Surrogate-model predictions

{"compound": "Ta(110)/Hf3Ge(100)", "method": "ML-estimated r2SCAN+rVV10", "work of separation [J/m^2]": 3.9}
{"compound": "Im-3m W(111) on P63/mmc TlInS2(0001)", "method": "ML-estimated r2SCAN+rVV10", "remark": "this method failed a lab check: work of separation", "work of separation [J/m^2]": 0.9}
{"compound": "P-421m BaSe3(100) on P63mc CdSe(0001)A", "method": "ML-estimated r2SCAN+rVV10", "work of separation [J/m^2]": 0.76}
{"compound": "ZrSi2(001)/TaRu(101)", "method": "ML-estimated r2SCAN+rVV10", "work of separation [J/m^2]": 4.02}
{"compound": "I4/mmm Ba2SnO4(001) on I-4 Cu2ZnGeTe4(001)", "method": "ML-estimated r2SCAN+rVV10", "work of separation [J/m^2]": 0.94}
{"compound": "NbAu2(10-11)/Nb6C5(11-1)", "method": "ML-estimated r2SCAN+rVV10", "work of separation [J/m^2]": 3.22}
{"compound": "BaS(100)/tetragonal GeO2(100)", "method": "ML-estimated r2SCAN+rVV10", "work of separation [J/m^2]": 0.65}
{"compound": "Cmcm BaCu4S3(010) on P63/mmc YSF(0001)", "method": "ML-estimated r2SCAN+rVV10", "work of separation [J/m^2]": 0.84}
{"compound": "TiSe(10-10)/ZrB12(100)", "method": "ML-estimated r2SCAN+rVV10", "work of separation [J/m^2]": 1.79}
{"compound": "SiTe2(01-11)/ε-GaSe(0001)", "method": "ML-estimated r2SCAN+rVV10", "remark": "this method failed a lab check: work of separation", "work of separation [J/m^2]": 0.2}
{"compound": "Hf2S(0001)/V8N(100)", "method": "ML-estimated r2SCAN+rVV10", "work of separation [J/m^2]": 4.39}
{"compound": "InBi(001)/Cr3Si(100)", "method": "ML-estimated r2SCAN+rVV10", "work of separation [J/m^2]": 1.93}
{"compound": "SrTiO3(100)/HfPdSn(100)", "method": "ML-estimated r2SCAN+rVV10", "work of separation [J/m^2]": 1.62}
{"compound": "SrS2(001)/ZnSe2(100)", "method": "ML-estimated r2SCAN+rVV10", "work of separation [J/m^2]": 0.65}
{"compound": "FeAl3Si2(001)/VB(010)", "method": "ML-estimated r2SCAN+rVV10", "work of separation [J/m^2]": 4.68}
{"compound": "CdF2(111)/Xe(111)", "method": "ML-estimated r2SCAN+rVV10", "work of separation [J/m^2]": 0.18}
{"compound": "Cr3Si(110)/GaP(110)", "method": "ML-estimated r2SCAN+rVV10", "remark": "this method failed a lab check: work of separation", "work of separation [J/m^2]": 3.61}
{"compound": "P63/mmc MnSb(10-10) on I-42m V3S(110)", "method": "ML-estimated r2SCAN+rVV10", "work of separation [J/m^2]": 2.09}
{"compound": "Mo3Te4(10-11)/RbBr(110)", "method": "ML-estimated r2SCAN+rVV10", "remark": "this method failed a lab check: work of separation", "work of separation [J/m^2]": 0.39}
{"compound": "Ir2Si(010)/BaMoO4(001)", "method": "ML-estimated r2SCAN+rVV10", "remark": "this method failed a lab check: work of separation", "work of separation [J/m^2]": 0.79}
{"compound": "Ta5B6(010)/RbAlF4(001)", "method": "ML-estimated r2SCAN+rVV10", "remark": "this method failed a lab check: work of separation", "work of separation [J/m^2]": 0.25}
{"compound": "P-4m2 CdZnTe2(100) [zincblende (110)] on Cc Cu2SnS3(010)", "method": "ML-estimated r2SCAN+rVV10", "work of separation [J/m^2]": 0.46}
{"compound": "YZn(111)/RuAl(111)", "method": "ML-estimated r2SCAN+rVV10", "work of separation [J/m^2]": 4.24}
{"compound": "Ti(10-10)/NbSb2(20-1)", "method": "ML-estimated r2SCAN+rVV10", "work of separation [J/m^2]": 3.31}
{"compound": "Pm-3m YbIn(110) on Pbcn Rh2O3(010)", "method": "ML-estimated r2SCAN+rVV10", "remark": "this method failed a lab check: work of separation", "work of separation [J/m^2]": 3.7}
{"compound": "ErSb(100)/Ta3AlC2(0001)", "method": "ML-estimated r2SCAN+rVV10", "work of separation [J/m^2]": 2.51}
{"compound": "ZrB2(0001)/Li2Se(111)", "method": "ML-estimated r2SCAN+rVV10", "remark": "this method failed a lab check: work of separation", "work of separation [J/m^2]": 0.86}
{"compound": "Pm-3m PdCu3(100) on Pm-3m BaSnO3(100)", "method": "ML-estimated r2SCAN+rVV10", "remark": "this method failed a lab check: work of separation", "work of separation [J/m^2]": 1.9}
{"compound": "Ti3Al(10-10)/Li2PdO2(001)", "method": "ML-estimated r2SCAN+rVV10", "remark": "this method failed a lab check: work of separation", "work of separation [J/m^2]": 3.6}
{"compound": "CuAu(101)/thortveitite-structured Y2Si2O7(110)", "method": "ML-estimated r2SCAN+rVV10", "remark": "this method failed a lab check: a work of adhesion's change between two substrates", "work of separation [J/m^2]": 0.89}
{"compound": "Fm-3m Pt(110) on R-3m SmSI(0001)", "method": "ML-estimated r2SCAN+rVV10", "remark": "this method failed a lab check: work of separation", "work of separation [J/m^2]": 0.76}
{"compound": "MnPt(110)/MgSe(100)", "method": "ML-estimated r2SCAN+rVV10", "remark": "this method failed a lab check: work of separation", "work of separation [J/m^2]": 1.21}